Machine-learning estimates, not calculations

[ML-estimated HSE06] Si (silicon), Sn substitutional next to an interstitial vanadium atom: binding energy (positive if they attract) (Fermi level at mid-gap) = 0.17 eV
[estimated HSE06] 3C-SiC [F-43m], F on C's site next to Ga on Si's site: binding energy (positive if they attract) (Fermi level at mid-gap) = 2.14 eV
[ML-HSE06] HfO2 [Pca21], La on Hf's site next to interstitial Co: binding energy (positive if they attract) (between neutral defects) = 4.1 eV
[ML-predicted HSE06] beta-silicon nitride, substitutional Ga on the N site next to substitutional Sc on the Si site: binding energy (positive if they attract) (Ga_N(-2) + Sc_Si(-1) → Ga_N–Sc_Si(-3)) = -1.06 eV
[surrogate HSE06] bixbyite indium oxide [Ia-3], substitutional Mo on the In site next to substitutional S on the O site: binding energy (positive if they attract) (Mo_In(+3) + S_O(+4) → Mo_In–S_O(+7)) = -3.21 eV
[ML-predicted HSE06] zinc-blende InP [F-43m], Lu on In's site next to interstitial Na: binding energy (positive if they attract) (between neutral defects) = 0.03 eV
[ML-predicted HSE06] theta-alumina, interstitial Na atom next to an interstitial Na atom: binding energy (positive if they attract) (Fermi level at the conduction band's bottom) = 0.97 eV
[estimated HSE06] GaN (gallium nitride), substitutional Mo on the Ga site next to substitutional P on the N site: binding energy (positive if they attract) (Mo_Ga(+1) + P_N(0) → Mo_Ga–P_N(+1)) = 0.43 eV
[surrogate HSE06] HfSiO4 [I41/amd], Be on Si's site next to Mo on Hf's site: binding energy (positive if they attract) (Be_Si(-2) + Mo_Hf(-2) → Be_Si–Mo_Hf(-4)) = -1.3 eV
[ML-HSE06] ZnO (zinc oxide), substitutional Si on the Zn site next to an interstitial Fe atom: binding energy (positive if they attract) (Fermi level at the conduction band's bottom) = -0.15 eV
[estimated HSE06] monoclinic ZrO2 [P21/c], Nb on Zr's site next to interstitial Na: binding energy (positive if they attract) (Fermi level at the host's own trapped hole's level) = -0.04 eV
[surrogate HSE06] Ge (germanium), Te substitutional next to a lattice vacancy: binding energy (positive if they attract) (Fermi level at mid-gap) = 2.21 eV
[ML-predicted HSE06] 2H-tungsten diselenide [P63/mmc], substitutional In on the W site next to substitutional Nb on the W site: binding energy (positive if they attract) (In_W(0) + Nb_W(-1) → In_W–Nb_W(-1)) = 0.01 eV
[surrogate HSE06] ordered Hf0.5Zr0.5O2 [Pc], substitutional I on the O site next to substitutional Y on the Hf site, ordered alloy structure: binding energy (positive if they attract) (I_O(+3) + Y_Hf(+1) → I_O–Y_Hf(+4)) = 1.23 eV
[estimated HSE06] GaSb (gallium antimonide), substitutional Br on the Sb site next to substitutional Zr on the Ga site: binding energy (positive if they attract) (Br_Sb(+2) + Zr_Ga(+1) → Br_Sb–Zr_Ga(+3)) = -0.27 eV
[ML-HSE06] zinc-blende GaP [F-43m], Hf on Ga's site next to a vacancy of Ga: binding energy (positive if they attract) (between neutral defects) = 2.34 eV
[estimated HSE06] InGaZnO4 (IGZO) [P2/m], vacant In site next to interstitial O, ordered alloy structure: binding energy (positive if they attract) (v_In(-2) + O_i(0) → v_In–O_i(-2)) = 1.64 eV
[estimated HSE06] rutile tin dioxide, substitutional Be on the Sn site next to substitutional Sc on the Sn site: binding energy (positive if they attract) (Fermi level at mid-gap) = 0.5 eV
[ML-estimated HSE06] wurtzite AlN [P63mc], Sn on Al's site next to interstitial Be: binding energy (positive if they attract) (Sn_Al(+1) + Be_i(+2) → Sn_Al–Be_i(+3)) = -1.22 eV
[ML-HSE06] quartz (silica) [P3221], substitutional Ag on the Si site next to substitutional S on the O site: binding energy (positive if they attract) (Ag_Si(-3) + S_O(0) → Ag_Si–S_O(-3)) = 1.09 eV
[surrogate HSE06] MgO (magnesium oxide), interstitial H atom next to an interstitial Li atom: binding energy (positive if they attract) (H_i(+1) + Li_i(+1) → H_i–Li_i(+2)) = -0.22 eV
[surrogate HSE06] cubic boron arsenide [F-43m], substitutional Sr on the B site next to substitutional Te on the As site: binding energy (positive if they attract) (Sr_B(+1) + Te_As(+1) → Sr_B–Te_As(+2)) = 0.04 eV
[estimated HSE06] β-Ga2O3 [C2/m], vacancy of Ga next to interstitial O: binding energy (positive if they attract) (v_Ga(-3) + O_i(0) → v_Ga–O_i(-3)) = 0.78 eV
[ML-predicted HSE06] rhombohedral lanthanum aluminate [R-3c], substitutional Nb on the Al site next to substitutional Sn on the La site: binding energy (positive if they attract) (between neutral defects) = 1.41 eV